Estimated by a model fitted to DFT

ML-estimated HSE06 run on β-Ga2O3 (space group C2/m), As replacing a Ga atom paired with a Ga vacancy (remark: shallow levels aren't counted) finished: charge transition level (+1/0) below the conduction band minimum = 2.83 eV
ML-estimated HSE06 run on diamond, interstitial Cu next to interstitial Fe (remark: shallow levels aren't counted) finished: +2/+1 transition level relative to the CBM (downward) = 3.87 eV
surrogate HSE06 run on wurtzite AlN, nearest-neighbour pair of the Cr_i defect and Fe substituting for Al (remark: shallow levels aren't counted) finished: CBM-referenced depth of ε(+3/+2) = 5.19 eV